Estimates, from a fitted model

For each compound: ML-estimated index n; ML-estimated Debye θ [kelvins]; ML-estimated highest phonon frequency [cm-1]
Lu0.19La0.81As (Fm-3m) | 3.5 270 190
BaCoGeO4 | 1.8 360 830
Ba11Si3Mo3O11 | 2.5 250 670
InSr0.1Ba0.9NiO4 | 2.2 340 660
ZnSe0.92O0.08 | 2.5 280 320
V0.82Ta0.18BTe4 | 3.5 170 600
AlZnBS4 | 2.3 410 680
Fe2Ir2S7 | 4.2 340 410
KBrO2 | 1.7 200 730
manganese dihydride (MnH2) | 2.4 530 1500
Gd8HgAu4S19 | 2.8 220 380
NiLaGaO4 | 2.1 450 770
Pr3GaO6 | 2.0 380 640
Rb2Pr4PbW2O15 | 2.1 340 840
NaP(SiO3)2 | 1.6 510 1200
KGaTe2 | 2.6 160 230
cubic La3Ga5O11.52Se0.48 (Ia-3d) | 2.0 440 770
K2S3Pt2O12 | 1.7 260 1200
BeTl2H12S2O14 | 1.6 250 3100
Ba2CuAs2(H2O5)2 | 1.7 320 2200
NiH4NF3 | 1.5 450 2600
CrH7S3O14 | 1.6 400 3000
N2H12NiBr4O2 | 1.7 250 3000
SrBr2O2 | 1.9 200 670
tetragonal K2CuBr4(H2O)2 (P42/mnm) | 1.7 190 2200
Ba6As3IrClO15 | 1.8 280 940
KC2N2Cl | 1.5 180 2100
Sr4SiSn2O10 | 1.9 480 920
monoclinic Na3ZnPSiO7 (P21/m) | 1.6 470 1200
Li4Fe2O5 | 2.1 590 670
GaH2SrO2F3 | 1.6 380 2100
(NH4)2Ca2(SO4)3 | 1.6 390 2800